At the ML-r²SCAN+rVV10 level, Sr6N2Te3 in R-3c shows a shear modulus G of 27.8 GPa.
At the ML-r2SCAN level, rhombohedral Nb2Mn3Ir in R-3m, no. 166 shows an estimated VBM–CBM gap of 0.00 eV.
According to ML-r²SCAN+rVV10, CuAu(101)/C-terminated MoC(0001) (remark: this method failed a lab check) has an interface separation energy of 3.38 J/m².
According to ML-r²SCAN+rVV10 on a learned potential's paths, vacancy-mediated Cd self-diffusion in rhombohedral CdInPSe in R3m, no. 160 (ion charge: 2, path: the easiest) has an E_mig of 0.99 eV.
At the ML-r2SCAN level, monoclinic Cu3Mg2Ga4 in C2/m, no. 12 shows an estimated VBM–CBM gap of 0.00 eV.
At the ML-r2SCAN level, the WRh3–F-terminated diamond(001) interface shows an energy per unit interface area of -1.60 J/m².
According to ML-DD-RSH-CAM, a Te vacancy in monoclinic CaBiAgTe3 in P21/m, no. 11 (remark: further charges may be stable) has a (+1/0) thermodynamic transition level above the valence band edge of 0.56 eV.
According to ML-r²SCAN+rVV10, orthorhombic Hf3AlN(001) on top of orthorhombic PtGeSe(010) (remark: this method failed a lab check) has a work of separation per unit area of 2.58 J/m².
According to ML-PBEsol, monoclinic Cs3Bi2V2O8(PO4) in C2/c, no. 15 has an incompressibility of 38.5 GPa.
According to ML-r2SCAN, cubic Ti2MnRh in Fm-3m, no. 225 has a heat of formation of -0.55 eV per atom.
According to ML-r2SCAN, tetragonal ordered Fr2Mg0.5Zn0.5O2 in I4/mmm, no. 139 has a high-frequency dielectric constant ε_∞ (r2SCAN) of 3.61.
At the ML-r2SCAN level, a (100)-oriented surface of monoclinic Sr2Ge3O8 in C2/m, no. 12 (from the bulk band edges) shows an ionization energy of 2.72 eV.
According to ML-r2SCAN, Mg8CdZn3Te12 in P1 has a high-frequency dielectric constant ε_∞ (r2SCAN) of 5.76.
At the ML-r2SCAN level, tetragonal LaAg2GaSn in P4/nmm, no. 129 shows an estimated VBM–CBM gap of 0.00 eV.
At the ML-r2SCAN level, Ta5Si3 on AlSb(110) shows an energy per unit interface area of 1.47 J/m².
According to ML-r2SCAN, Hf8CdAl2PbN5 in P3m1 has a heat of formation of -1.21 eV per atom.
At the ML-r2SCAN level, Cs2Na6Pa2ReF22 in P21/c shows an electron effective mass m* of 48 m0.
At the ML-r²SCAN+rVV10 level, amorphous Si–Al–O–N (22.4 at.% Si, 19 at.% Al, 29.3 at.% O and 29.3 at.% N) (remark: a learned potential made the glass) shows an elastic modulus of 182 GPa.
At the ML-HSE06 level, a (110)-oriented surface of orthorhombic TlHgSeS3 in Cmce, no. 64 (from the bulk band edges) shows an ionization energy of 5.59 eV.
At the ML-r²SCAN+rVV10 with HSE06 band edges level, monolayer PtSe2 on VN(100) (remark: this method failed a lab check) shows a Schottky barrier Φ_n of 0.52 eV.
According to ML-r2SCAN, orthorhombic molybdenum ferrite in Fddd, no. 70 has a heat of formation of -1.60 eV per atom.
According to ML-r2SCAN, orthorhombic magnesium metastannate in Pca21, no. 29 has a low-frequency dielectric constant of 11.6.
At the ML-r²SCAN+rVV10 level, monoclinic CrPd37W2Se10S2 in Pc, no. 7 shows an estimated VBM–CBM gap of 0.00 eV.
At the ML-r2SCAN level, TaCoSn in F-43m shows a low-frequency dielectric constant of 31.0.
According to ML-r2SCAN, amorphous Si–Ta–O–N (29.2 at.% Si, 5.6 at.% Ta, 50.9 at.% O and 14.3 at.% N) (remark: a learned potential made the glass) has a formation energy per atom (ΔE_f) of -2.41 eV per atom.
According to an ML model of the study of adsorption in HSE06 (starting from r²SCAN's structures), a (11-20)-oriented surface of rhombohedral La4ThN4 in R-3m, no. 166 has an oxygen adsorption energy calculated with the HSE06 hybrid functional of -2.74 eV.
According to ML-r²SCAN+rVV10, orthorhombic CsS(101) on top of rhombohedral CuRhO2(10-14) (remark: this method failed a lab check) has a work of separation per unit area of 0.92 J/m².
According to ML-r2SCAN, Y3Sc2Zn8Pd3Au14 in Pma2 has an estimated VBM–CBM gap of 0.00 eV.
According to ML-r2SCAN, orthorhombic Ba3Sr2In3 in Immm, no. 71 has an incompressibility of 20.3 GPa.
According to ML-r2SCAN, rhombohedral Cd3La4O9 in R3, no. 146 has a high-frequency dielectric constant ε_∞ (r2SCAN) of 4.38.
At the ML-r2SCAN level, a (010)-oriented surface of monoclinic K2H4TeO6 in C2/c, no. 15 shows an ionization energy of 5.45 eV.
At the ML-r²SCAN+rVV10 with HSE06 band edges level, Bi(0001)/Al-terminated LiAlO2(101) shows a Schottky barrier Φ_n of 3.04 eV.